Estimates, from a fitted model

compound | ML-estimated band gap [eV]
Cs0.01Rb0.99TiPO5 is 3.33
LiCaSb is 1.36
NdKO2 is 5.07
In1.7Ga0.3HgSe4 is 1.48
CsPb2Cl1.7Br3.3 (I4/mcm) is 3.85
Cd15Ce2K6As12P2 is 0.66
HgCuTlGeS4 is 1.64
K3Y0.96Ce0.04P2O8 is 7.60